ML-HSE gives NaGeSi2GaO8 in P-1 a predicted band gap of 5.83 eV.
ML-HSE predicts that Ba4Li4Al3GaO12 in Pm has a predicted band gap of 5.44 eV.
ML-HSE predicts that Ti3PoS8 in R-3m has a predicted band gap of 0.80 eV.
ML-HSE predicts that NaPu2F8 in P-1 has a predicted band gap of 0.00 eV.
ML-HSE gives Hf2Th3NiN4 in I-4m2 a predicted band gap of 0.00 eV.
ML-HSE predicts that SrAl2TeS3 in P2/m has a predicted band gap of 3.23 eV.
ML-HSE gives NaGeLaO3 in P6_3 a predicted band gap of 3.66 eV.
ML-HSE predicts that BeS2O3 in Pbca has a predicted band gap of 4.55 eV.
ML-HSE gives BaTaVO6 in P3 a predicted band gap of 4.22 eV.
ML-HSE gives C12H9BrN2 in P1 a predicted band gap of 3.66 eV.
ML-GW (G₀W₀@r2SCAN) gives CaLa2O2F4 in I4/mmm a predicted band gap of 7.53 eV.
ML-HSE gives Ba6Ca7F26 in C2/m a predicted band gap of 8.87 eV.
ML-HSE predicts that KNa3MoO5 in C2/m has a predicted band gap of 4.58 eV.
ML-HSE gives Al3InGa2Cu18 in P4mm a predicted band gap of 0.00 eV.
ML-HSE predicts that Cs2CdFe(CN)6 in C2/m has a predicted band gap of 5.54 eV.
ML-HSE gives TlPt2S3 in I-42m a predicted band gap of 0.99 eV.
ML-HSE gives Cs3Ag2I5 in Pnma a predicted band gap of 3.71 eV.
ML-HSE predicts that CsAuIrTe3 in C2/m has a predicted band gap of 0.34 eV.
ML-HSE predicts that Bi2CuS4 in Pnma has a predicted band gap of 0.00 eV.
ML-HSE predicts that Pb12Ti11GeO36 in P4mm has a predicted band gap of 2.97 eV.
ML-HSE gives Na6Be2O5 in P42/mnm a predicted band gap of 3.83 eV.
ML-HSE predicts that TiCuGaSi in P4/nmm has a predicted band gap of 0.00 eV.
ML-HSE gives Pd4CuBi in C2/c a predicted band gap of 0.00 eV.
an ML model of an optimally tuned hybrid with spin-orbit coupling gives CaMg3Sn2Ge2S8 in P-1 a predicted band gap of 1.64 eV.